Machine-learning estimates, not calculations

{"compound": "ThTe(110) on top of CaO2(001)", "method": "ML-estimated r2SCAN+rVV10", "remark": "this method failed a lab check: work of separation", "work of interfacial separation [J/m²]": 5.8}
{"compound": "TiAl3(101) on top of LuNbO4(110)", "method": "ML-estimated r2SCAN+rVV10", "remark": "this method failed a lab check: work of separation", "work of interfacial separation [J/m²]": 1.4}
{"compound": "Im-3m Li(100) on Cmcm Pd3S(111)", "method": "ML-estimated r2SCAN+rVV10", "work of interfacial separation [J/m²]": 2.6}
{"compound": "ZrPtGe(100) on top of Cu2WS4(001)", "method": "ML-estimated r2SCAN+rVV10", "remark": "this method failed a lab check: work of separation", "work of interfacial separation [J/m²]": 2.1}
{"compound": "WC(10-10) on top of RbDyS2(10-14)", "method": "ML-estimated r2SCAN+rVV10", "remark": "this method failed a lab check: work of separation", "work of interfacial separation [J/m²]": 1}
{"compound": "ZrRh3(110) on top of NiSi2(110)", "method": "ML-estimated r2SCAN+rVV10", "work of interfacial separation [J/m²]": 4.5}
{"compound": "Cmcm CaAg(010) on P63/mmc V2GaC(0001)", "method": "ML-estimated r2SCAN+rVV10", "work of interfacial separation [J/m²]": 2.2}
{"compound": "Sc2S3(001) on top of ScNbO4(110)", "method": "ML-estimated r2SCAN+rVV10", "work of interfacial separation [J/m²]": 0.8}
{"compound": "P63/mmc C(0001) on C2/c SrGa4O7(110)", "method": "ML-estimated r2SCAN+rVV10", "remark": "this method failed a lab check: work of separation", "work of interfacial separation [J/m²]": 0.3}
{"compound": "Pnnm CaCl2(010) on Pnma ThSe2(100)", "method": "ML-estimated r2SCAN+rVV10", "work of interfacial separation [J/m²]": 0.6}
{"compound": "ZrAl3(001) on top of MoC(10-10)", "method": "ML-estimated r2SCAN+rVV10", "work of interfacial separation [J/m²]": 4.6}
{"compound": "Pmmn TaNi3(001) on P4/nmm ZrSiS(001)", "method": "ML-estimated r2SCAN+rVV10", "work of interfacial separation [J/m²]": 2}
{"compound": "NiSb2(101) on top of tetragonal YSi2(001)", "method": "ML-estimated r2SCAN+rVV10", "work of interfacial separation [J/m²]": 1.4}
{"compound": "TiSb2(101) on top of Ni(100)", "method": "ML-estimated r2SCAN+rVV10", "work of interfacial separation [J/m²]": 3.2}
{"compound": "InSb(110) on top of K2PtCl6(100)", "method": "ML-estimated r2SCAN+rVV10", "work of interfacial separation [J/m²]": 0.2}
{"compound": "TiAl(101) on top of KAlF4(102)", "method": "ML-estimated r2SCAN+rVV10", "remark": "this method failed a lab check: work of separation", "work of interfacial separation [J/m²]": 0.6}